Estimates, from a fitted model

# ML-estimated volume modulus [gigapascals]; ML-estimated coefficient of thermal conductivity [W m⁻¹ K⁻¹]; ML-estimated shear modulus [GPa]; ML-estimated heat of formation [eV/at.]; ML-estimated Debye θ [K]
KVS2O8: 28.5, 2.6, 21.5, -2.0, 360
Be0.25Co0.75: 183, 52, 75, -0.13, 470
Mo4Ga3Er2C3 (space group C2/c): 159, 16, 83, -0.41, 380
SbN2: 66, 13, 51, 0.51, 340
Fe2YbO5: 154, 4.7, 64, -2.3, 460
LuZn2In: 78, 43, 41.8, -0.42, 260
SnFe4 (space group Pm-3m): 124, 20, 54, 0.01, 330
Ca3Se5TeYb2: 51, 1.4, 25.3, -2.0, 220
Nd3S2NO: 78, 2.2, 40.9, -2.6, 290
Fe2B3: 246, 34, 146, -0.27, 810
InOCl0.9F0.1: 48.6, 4.2, 25.0, -1.8, 260
AlTe3: 19.8, 1.4, 11.8, -0.38, 160
Mn2GeN: 121, 11, 70, -0.36, 430
KCaF3 (space group Pm-3m): 50, 4.4, 28.3, -3.7, 420
Cr0.3O49W17.7: 135, 7.2, 80, -2.2, 390
Gd2SnPbSe4: 52, 0.76, 26.4, -1.4, 190
EuTeO4: 107, 3.2, 49.4, -2.3, 350
Tl4Co6IrS10: 48.4, 1.7, 23.4, -0.46, 220
Na0.5Rb0.5I: 12.9, 1.0, 6.2, -1.6, 130
CdBiCl5: 20.6, 0.54, 9.3, -1.1, 160
CdBaC2O6: 68, 2.1, 26.4, -2.0, 330
Mo3SnO8: 201, 8, 86, -2.0, 530
Rh3Sr: 130, 20, 52, -0.17, 260
TaMg0.08Pb0.92Se2: 63, 4.9, 21.6, -0.78, 150